Surrogate-model predictions

crystal & space group & case & theory & migration barrier [eV] \\
\hline
monoclinic ZrO2 & P21/c & molybdenum hopping between interstitial positions, net charge +4 & estimated DFT (r2SCAN) & 2.25 \\
4H-SiC & P63mc & indium hopping between interstitial positions, singly positive & ML-hybrid DFT (HSE06) & 2.27 \\
Al2O3 & R-3c & C migration by the interstitial mechanism, corundum, charge +2 & ML-hybrid DFT (HSE06) & 3 \\